Approximate values from a learned model for possibly hypothetical materials (not first-principles results)

compound & space group & system & theory & result \\
\hline
triclinic Cu2ZnSiTe3S & P1 & evaluated at temperature T = 300 K & ML-r2SCAN+rVV10 & lattice thermal conductivity κl in the absence of isotopic disorder 6.0 W/(m·K) \\
monoclinic Pt2ZrSe6 & C2/m & evaluated at temperature T = 300 K & ML-r2SCAN+rVV10 & lattice thermal conductivity κl in the absence of isotopic disorder 13.8 W/(m·K) \\
KGdW2O8 & C2/c & at 300 K & ML-DFT (r2SCAN) & lattice thermal conductivity κl in the absence of isotopic disorder 2.70 W/(m·K) \\
orthorhombic TeNdCuSe3 & Cmcm & evaluated at temperature T = 300 K & ML-r2SCAN+rVV10 & lattice thermal conductivity κl in the absence of isotopic disorder 1.31 W/(m·K) \\
orthorhombic CsAgO & Cmcm & evaluated at temperature T = 300 K & ML-r2SCAN+rVV10 & lattice thermal conductivity κl in the absence of isotopic disorder 1.49 W/(m·K) \\
monoclinic ditellurium pentoxide & P21 & - & ML-DFT (r2SCAN) & average lattice thermal conductivity κL at room temperature without isotope scattering (Boltzmann transport equation, r2SCAN) 6.4 W/(m·K) \\
triclinic NiV3O8 & P1 & evaluated at temperature T = 300 K & ML-r2SCAN+U & lattice thermal conductivity κl in the absence of isotopic disorder 4.8 W/(m·K) \\
orthorhombic KYZnO3 & Cmcm & evaluated at temperature T = 300 K & ML-r2SCAN+rVV10 & lattice thermal conductivity κl in the absence of isotopic disorder 4.2 W/(m·K) \\
hexagonal GdTa7O19 & P-6c2 & temperature: 300 & ML-DFT (r2SCAN) & average lattice thermal conductivity κL at room temperature without isotope scattering (Boltzmann transport equation, r2SCAN) 2.18 W/(m·K) \\
monoclinic RbMg4H9 & P21/c & - & ML-DFT (r2SCAN) & average lattice thermal conductivity κL at room temperature without isotope scattering (Boltzmann transport equation, r2SCAN) 3.2 W/(m·K) \\
Rb3AmV2O8 & P-3m1 & temperature: 300 & ML-DFT (r2SCAN) & average lattice thermal conductivity κL at room temperature without isotope scattering (Boltzmann transport equation, r2SCAN) 0.99 W/(m·K) \\
orthorhombic BiCe3S6 & Pbcm & - & ML-DFT (r2SCAN) & average lattice thermal conductivity κL at room temperature without isotope scattering (Boltzmann transport equation, r2SCAN) 1.30 W/(m·K) \\